Output of a DFT surrogate for real and hypothetical materials.

Calculations on the 1L-WSe2/Pt(111) interface with ML-r2SCAN+rVV10 yield a work of separation without relaxation of 0.94 J/m2.
With ML-r2SCAN+rVV10, we obtain for the 1L-SnS2/Zn(10-10) interface a work of separation without relaxation of 0.54 J/m2.